Calculated results with some random noise added

1. TiO2 in P42/mnm, migration of interstitial Sb, rutile, charge +5: approximate HSE06 (remark: r2SCAN's barrier changed by -0.58 eV from the smaller supercell to the larger, so it may not be converged in the cell's size) long-range migration barrier (within the (0 0 1) plane) 1.51 eV